The following values are all machine-learning estimates of the named functional's results, rather than calculations or measurements. Some random noise has been added.

The ML-predicted r2SCAN number for the minimum segregation energy (interface minus semiconductor interior, at the most favourable site) of the Ag_i defect sitting between the NbO film and the Ge(111) surface (remark: an idealized interface) is -2.34 eV.
Based on ML-predicted r2SCAN, the interfacial segregation energy for the O interstitial at the interface of Si(111) with an overlayer of V3Sn (remark: an idealized interface) is estimated at -0.62 eV.
Using ML-predicted r2SCAN, we find that the interface segregation energy for one Ru atom in an interstitial position located at the Si(001)/amorphous Mg0.8Al0.2O1.1 boundary (remark: an idealized interface; a learned potential made the glass) is -0.6 eV.
ML-predicted r2SCAN | an interstitial Nb atom at the SiGe(001) face beneath a layer of amorphous SrO (remark: an idealized interface; a learned potential made the glass) | best-site segregation energy | -1.9 eV
With exchange and correlation described by ML-predicted r2SCAN, the interfacial segregation energy (energy at the preferred interface site, taking the semiconductor interior as zero) for one vanadium atom in an interstitial position placed at the HfIr3-on-Si(001) interface (remark: an idealized interface) is about -2.1 eV.
Using ML-predicted r2SCAN, we find that the interfacial dopant segregation energy for the Sc_i defect at the Ca5Ge3/SiGe(110) interface (remark: an idealized interface) is -1.90 eV.
ML-predicted r2SCAN predicts the interfacial dopant segregation energy for an interface between ZrGe2 and SiGe(110) containing Mo at an interstitial site (remark: an idealized interface) to be -2.4 eV.
Entry for one Ru atom in an interstitial position at the Si(001) face beneath a layer of Mo3Ge (A15) (remark: an idealized interface): ML-predicted r2SCAN bulk-to-interface segregation energy = about -2.69 eV.
We report the ML-predicted r2SCAN segregation energy per dopant atom for interstitial Ru at the buried interface of Ti2In5-covered Si(111) (remark: an idealized interface) as -2.1 eV.
The ML-predicted r2SCAN data give the segregation energy (energy change on moving the dopant from inside the semiconductor to its most stable interface site) for an interstitial H atom at an interface site in the NiSi/Ge(001) stack (remark: an idealized interface) as -0.85 eV.
The ML-predicted r2SCAN result for the interfacial dopant segregation energy of one Au atom in an interstitial position at the interface of Ge(110) with an overlayer of Mo (remark: an idealized interface) is -2.7 eV.
